Machine-learning estimates, not calculations

We ran ML-estimated r2SCAN+rVV10 on Hf3AlN (010)/CuAu (001) and found that its work per unit area to separate the interface into two free surfaces is 4.45 J/m^2.
We ran ML-estimated r2SCAN+rVV10 on Co2AlSi2 (01-11)/GaSb (100) (remark: this method failed a lab check: work of separation) and found that its work per unit area to separate the interface into two free surfaces is 1.42 J/m^2.
When CoGa (111)/ZrGe (001) is calculated with ML-estimated r2SCAN+rVV10, the work per unit area to separate the interface into two free surfaces is 4.01 J/m^2.
We ran ML-estimated r2SCAN+rVV10 on TaRu (101)/α-W (110) and found that its work per unit area to separate the interface into two free surfaces is 6.17 J/m^2.